Pb₂Ti₃O₈ (space group C2/m) by ML-r2SCAN => mh* 0.65 m0
KTa0.75Sb0.25O3/K0.5Na0.5Ta0.5Sb0.5O3 on BiGaO3(001) by an ML model of a dielectric-dependent hybrid + SOC (remark: this method failed a lab check) => valence-band offset (KTa₀.₇₅Sb₀.₂₅O₃ minus K₀.₅Na₀.₅Ta₀.₅Sb₀.₅O₃) 0.17 eV
MgSe/InP on GaAs(001) by ML-HSE06 + SOC (remark: this method failed a lab check) => valence-band offset (MgSe minus InP) -1.41 eV
amorphous As54Ga11Te35 by an ML model of a learned potential => mass density 5.11 g/cm^3
ScPd₄Ga (space group C2/m) by ML-r2SCAN => enthalpy of formation -0.74 eV/atom
Li₃Yb(PO₄)₂ (space group P2/m) by ML-r2SCAN => estimated VBM–CBM gap 0.75 eV
amorphous Ba₄₂Se₃₀Te₂₈ by ML-r2SCAN (remark: a learned potential made the glass) => εs 17.2
Na2HfF6 (space group P21/c) by ML-PBE0 (remark: without LO-TO splitting) => top zone-centre optical mode 582 cm-1
hexagonal MoSe₂(0001)/orthorhombic LiC(011) stack by ML-r2SCAN+rVV10 with HSE06 band edges => valence-band offset (MoSe₂ minus LiC) 1.05 eV
GaAlF6 (space group R-3), Mg on Ga's site by ML-r2SCAN with HSE06 band edges (remark: further charges may be stable) => acceptor level (-/0) above Ev 3.06 eV
Cu₂NiTl (space group P2₁/m) by ML-r2SCAN => enthalpy of formation 0.15 eV/atom
Ir₂SiO₆ (space group P6₃/mcm) by ML-r2SCAN => modulus of elasticity in shear 111 GPa